A fitted model's guesses for materials that may not exist (not simulated directly).

| compound | symmetry | functional | ρλ along the most favorable axis [×10⁻¹⁶ Ω m²] |
|---|---|---|---|
| MgCuRuO<sub>6</sub> | P4<sub>2</sub>nm | ML-r²SCAN+U | 99 |
| Ba<sub>2</sub>MgPd<sub>3</sub>Sb<sub>4</sub> | P-4m2 | ML-r2SCAN meta-GGA | 20 |
| Y<sub>2</sub>Ru<sub>2</sub>Zn<sub>3</sub> | C2/m | ML-r2SCAN meta-GGA | 14 |
| SrSeIn<sub>3</sub> | I4mm | ML-r2SCAN meta-GGA | 21 |
| NbZnAl2 | I4/mmm | ML-r2SCAN meta-GGA | 15 |
| Sr<sub>4</sub>AgAl | P2<sub>1</sub>/m | ML-r2SCAN meta-GGA | 30 |
| SrLaAgPt | Amm2 | ML-r2SCAN meta-GGA | 14 |
| Y6Cu2Au | Immm | ML-r2SCAN meta-GGA | 28 |
| Bi<sub>3</sub>PtO<sub>7</sub> | C222<sub>1</sub> | ML-r2SCAN meta-GGA | 31 |
| PdCu6Zn2 | C2/m | ML-r2SCAN meta-GGA | 8 |
| Ti2V | P-1 | ML-r2SCAN meta-GGA | 13 |
| Hf<sub>2</sub>Cu<sub>2</sub>Fe<sub>3</sub> | Cmcm | ML-r2SCAN meta-GGA | 13 |
| BeRh<sub>2</sub>Ir<sub>8</sub> | C2/m | ML-r2SCAN meta-GGA | 8 |
| La<sub>6</sub>MgIn<sub>3</sub> | P2<sub>1</sub>/m | ML-r2SCAN meta-GGA | 33 |
| LaPd<sub>2</sub>PtP | P4/nmm | ML-r2SCAN meta-GGA | 18 |
| Ba5Ho8Zr2Sb6As6 | Pbam | ML-r²SCAN+rVV10 | 35 |